These calculated values have been blurred a little, so none is exact

Within approximate HSE06, the Al_Si-B_Si pair in 4H-SiC in P63mc is found to have a position of the 0/-1 level above the VBM of 0.27 eV. Interstitial Ti with charge +4 in HfO2 (polar orthorhombic) was studied in approximate r2SCAN, where its migration barrier (along [0 0 1]) equals 2.27 eV.